Compound; Space group; Method; Remark; Result
monoclinic Ba₆IrSn₃; P2₁/m; ML-DFT (r2SCAN); -; plasma frequency 1.1 eV
hafnium oxide–crystalline Ti₃ZrC₄ interface, interfacial oxygen 2 nm⁻²; -; ML-DFT (r2SCAN); "a learned potential made the glass; this method failed a lab check"; effective work function 3.5 eV